These calculated values have been blurred a little, so none is exact

## wurtzite GaN (P63mc), interstitial H next to interstitial N
approximate HSE results
(+1/0) level relative to the valence band maximum: 2.04 eV

## diamond cubic elemental silicon (Fd-3m), Fe interstitial defect
approximate HSE results
(+1/0) level relative to the valence band maximum: 0.81 eV

## carbon (Fd-3m), substitutional B atom adjacent to a substitutional Al atom
approximate HSE results
(−1/−2) level relative to the valence band maximum: 4.03 eV

## hexagonal lanthanum sesquioxide, Si-for-La substitution adjacent to a Ge-for-La substitution
approximate HSE results
(+2/0) level relative to the valence band maximum: 2.82 eV

## alpha-aluminum(III) oxide (R-3c), Al vacancy adjacent to a Cl-for-O substitution
approximate HSE results
remark: Cl_O–v_Al can rearrange into a lower defect
(0/−1) level relative to the valence band maximum: 1.65 eV

## indium gallium zinc oxide (P2/m), O self-interstitial adjacent to an O self-interstitial, ordered alloy
approximate HSE results
(+2/0) level relative to the valence band maximum: 0.57 eV

## ordered Hf0.5Zr0.5O2 (Pc), Hf vacancy, ordered alloy
approximate HSE results
remark: v_Hf can rearrange into a lower defect
(−2/−4) level relative to the valence band maximum: 1.63 eV

## 4H-SiC (P63mc), Mg on Si's site next to Sc on Si's site
approximate HSE results
(−2/−3) level relative to the valence band maximum: 2.15 eV

## beta-Ga2O3 (C2/m), Hf on Ga's site next to Li on Ga's site
approximate HSE results
(0/−1) level relative to the valence band maximum: 0.71 eV

## HfO2 (Pca21), F on O's site next to interstitial O
approximate HSE results
remark: F_O–O_i(-1) has rearranged away from the named sites; the host may rearrange around F_O–O_i(-3)
(−1/−3) level relative to the valence band maximum: 5.87 eV

## bixbyite scandium sesquioxide, O vacancy
approximate HSE results
remark: at or just beyond a band edge in HSE06
(−1/−2) level relative to the valence band maximum: 5.95 eV

## diamond-cubic Ge (Fd-3m), Ga on Ge's site next to a vacancy of Ge
approximate HSE results
(−1/−2) level relative to the valence band maximum: 0.46 eV

## c-diindium trioxide, Mg-for-In substitution adjacent to a Ge-for-In substitution
approximate HSE results
(+1/0) level relative to the valence band maximum: 0.48 eV

## low quartz (silicon(IV) oxide), Na interstitial defect adjacent to a C-for-O substitution
approximate HSE results
remark: C_O–Na_i(+2) may not be converged; C_O–Na_i(+1) is lower with its parts further apart
(+2/+1) level relative to the valence band maximum: 1.67 eV

## beta-trisilicon tetranitride, C-for-Si substitution adjacent to a B-for-Si substitution
approximate HSE results
(−2/−3) level relative to the valence band maximum: 4.62 eV

## baddeleyite (zirconium(IV) oxide), O vacancy adjacent to a F-for-O substitution
approximate HSE results
remark: at or just beyond a band edge in HSE06
(−1/−2) level relative to the valence band maximum: 5.14 eV

## anatase titanium(IV) oxide (I4_1/amd), H interstitial defect adjacent to an Y-for-Ti substitution
approximate HSE results
(+1/0) level relative to the valence band maximum: 1.05 eV